Output of a DFT surrogate for materials that may not exist:

At the ML-r²SCAN level, the (01-12) surface of LiAu3Ga3 (space group R-3) shows an E_vac − EF of 4.12 eV.
According to ML-r²SCAN, the (11-20) surface of ThAg5Sb (space group R-3) has an E_vac − EF of 4.15 eV.
According to ML-r²SCAN, In2Zr5B8 (20-23) (space group #187) has an E_vac − EF of 3.85 eV.
At the ML-r²SCAN level, Sn2Ti5H8 (111) (space group #65) shows an E_vac − EF of 4.10 eV.